Formula  Space group  Case  Functional  Remark  Transition level above valence band (+1/0) [eV]
Zn3MgS4  P-43m, #215  substitutional aluminum impurity at the zinc site (AlZn)  ML-HSE06  further charges may be stable  3.6
TaBaF7  Pa-3, #205  substitutional titanium impurity at the tantalum site (TiTa)  ML-r2SCAN with HSE06 band edges  further charges may be stable  1.2
Zn7P10  Fdd2, #43  substitutional germanium impurity at the phosphorus site (GeP)  ML-HSE06  further charges may be stable  0.5
BNbO4  P-1, #2  niobium-on-boron antisite (NbB)  ML-r2SCAN with HSE06 band edges  further charges may be stable  3.9
ZnCdS2  Pmc2_1, #26  substitutional vanadium impurity at the zinc site  ML-r2SCAN with HSE06 band edges  further charges may be stable  1.9
CaZnO2  Pna21  Eu on Ca's site  ML-HSE06  further charges may be stable  2.5
Zn6TiSe3S5  P-1, #2  selenium self-interstitial (Se_{i})  ML-r2SCAN+rVV10 with HSE06 band edges  further charges may be stable  0.5
PbTiO3 (lead(II) titanate)  I4/m, #87  substitutional niobium impurity at the titanium site (NbTi)  ML-HSE06  further charges may be stable  3.2
Sr3NF3  P2_1/m, #11  strontium self-interstitial (Sr_{i})  ML-HSE06  further charges may be stable  2.7
NbS3  P21/c  F on S's site  ML-HSE06  further charges may be stable  0.3
Ag2P3  C2/m, #12  hydrogen interstitial (H_{i})  ML-HSE06  further charges may be stable  1.0
Ag2Ga2TeSe3  C2  Sr on Ag's site  ML-r2SCAN+rVV10 with HSE06 band edges  further charges may be stable  1.3